# ML estimates (not first-principles results)

We ran ML-r2SCAN+rVV10 with HSE06 band edges on the BaO2(110)/GaAs(100) heterojunction, lattice match 2 and found that its VBM of BaO2 relative to GaAs is -2.1 eV.
When the CuGaSe2(110)/Y3Al5O12(110) heterojunction is calculated with ML-r2SCAN+rVV10 with HSE06 band edges, the VBM of CuGaSe2 relative to Y3Al5O12 is 3.1 eV.
When the BP(110)/GdNbO4(010) heterojunction is calculated with ML-r2SCAN+rVV10 with HSE06 band edges (remark: 4f levels left out), the VBM of BP relative to GdNbO4 is 3.5 eV.
We ran ML-r2SCAN+rVV10 with HSE06 band edges on the cubic C(110)/Ba2MgWO6(111) heterojunction and found that its VBM of C relative to Ba2MgWO6 is -0.5 eV.
When the BiSe2(100)/Y2O3(110) heterojunction is calculated with ML-r2SCAN+rVV10 with HSE06 band edges, the VBM of BiSe2 relative to Y2O3 is 2.1 eV.
We ran ML-r2SCAN+rVV10 with HSE06 band edges on the cubic ZnS(110)/cubic PbTiO3(100) heterojunction and found that its VBM of ZnS relative to PbTiO3 is 0.5 eV.
We ran ML-r2SCAN+rVV10 with HSE06 band edges on the Xe(100)/BaSnO3(110) heterojunction and found that its VBM of Xe relative to BaSnO3 is -0.6 eV.
When P-4m2 InGaAs2(100) [zincblende (110)] on C2/c Ba2ZnO3(001), fit 3 is calculated with ML-r2SCAN+rVV10 with HSE06 band edges, the VBM of InGaAs2 relative to Ba2ZnO3 is 2.3 eV.
When the Ag3PS4(110)/SrGa2O4(100) (Pnma) heterojunction is calculated with ML-r2SCAN+rVV10 with HSE06 band edges, the VBM of Ag3PS4 relative to SrGa2O4 is 1.6 eV.
We ran ML-r2SCAN+rVV10 with HSE06 band edges on the GaSb(100)/YScO3(001) heterojunction, lattice match 2 and found that its VBM of GaSb relative to YScO3 is 3.6 eV.
We ran ML-r2SCAN+rVV10 with HSE06 band edges on the K2Se(110)/Mg2Sn(111) heterojunction and found that its VBM of K2Se relative to Mg2Sn is -2.8 eV.
We ran ML-r2SCAN+rVV10 with HSE06 band edges on the Na2O(110)/trigonal SiO2(10-10) heterojunction, lattice match 2 and found that its VBM of Na2O relative to SiO2 is 2.6 eV.
We ran ML-r2SCAN+rVV10 with HSE06 band edges on the Li2Te(111)/Ca2Ge(001) heterojunction and found that its VBM of Li2Te relative to Ca2Ge is -2.4 eV.
When the CaWO4(001)/Te(10-10) heterojunction is calculated with ML-r2SCAN+rVV10 with HSE06 band edges, the VBM of CaWO4 relative to Te is -3.8 eV.
We ran ML-r2SCAN+rVV10 with HSE06 band edges on R-3m RbLaSe2(0001) on I-42d CuAlS2(110) and found that its VBM of RbLaSe2 relative to CuAlS2 is 2.5 eV.
We ran ML-r2SCAN+rVV10 with HSE06 band edges on the HfS2(0001)/Ta3N5(001) heterojunction, lattice match 2 and found that its VBM of HfS2 relative to Ta3N5 is -1.3 eV.